Properties predicted by machine learning for possibly hypothetical materials (not calculations)

With ML-r2SCAN meta-GGA, we obtain for BaLa2TeO6 (R-3, no. 148) an electron band mass of 1.4 m_0.

With ML-DD-RSH-CAM, we obtain for V_O in Co3Fe7SbO16 (P63mc, no. 186) (remark: further charges may be stable) a (+/0) charge transition level above the VBM of 2.1 eV.

With ML-r2SCAN meta-GGA, we obtain for Sc7Si2P2 (Imm2, no. 44) a B0 of 90 GPa.

With an ML model of a dielectric-dependent hybrid + spin-orbit coupling, we obtain for a β-Al1.25In0.25Ga0.5O3/β-In0.25Ga1.75O3 heterostructure, strained to β-Al0.75Ga1.25O3 (−201) (remark: this method failed a lab check) a valence band offset of the first layer with respect to the second layer of -0.3 eV.